Estimates for ideal, clean interfaces

Cu3Sn(021) on a Hf3Al3C5(0001) substrate by ML-estimated r2SCAN+rVV10 => work of interfacial separation 2.59 J m-2
Ti2AlN(0001) on a SrH2(100) substrate by ML-estimated r2SCAN+rVV10 (remark: this method failed a lab check: work of separation) => work of interfacial separation 2.17 J m-2
Nb4N5(100) on a Ba3In2O6(001) substrate by ML-estimated r2SCAN+rVV10 (remark: this method failed a lab check: work of separation) => work of interfacial separation 1.68 J m-2
I41/amd Sn(100) on I-42d ZnSnAs2(101) by ML-estimated r2SCAN+rVV10 (remark: this method failed a lab check: work of separation) => work of interfacial separation 0.65 J m-2
rhombohedral MoS2(0001) on a CaO2H2(0001) substrate by ML-estimated r2SCAN+rVV10 => work of interfacial separation 0.28 J m-2
SrS(100) on an YF3(010) substrate by ML-estimated r2SCAN+rVV10 => work of interfacial separation 0.54 J m-2
HoHg(100) on a CaWO4(001) substrate by ML-estimated r2SCAN+rVV10 (remark: this method failed a lab check: work of separation) => work of interfacial separation 2.4 J m-2
Ru(10-11) on a SrPd2(110) substrate by ML-estimated r2SCAN+rVV10 => work of interfacial separation 3.12 J m-2
Nb2B3(010) on a Zr9S2(001) substrate by ML-estimated r2SCAN+rVV10 => work of interfacial separation 4.07 J m-2
Fdd2 Ag2O3(010) on F-43m BN(100) by ML-estimated r2SCAN+rVV10 => work of interfacial separation 5.17 J m-2
V3Sn(100) on a MgAl2O4(100) substrate by ML-estimated r2SCAN+rVV10 (remark: this method failed a lab check: work of separation) => work of interfacial separation 2.19 J m-2
Fm-3m KBr(100) on P42/nmc HgI2(001) by ML-estimated r2SCAN+rVV10 => work of interfacial separation 0.21 J m-2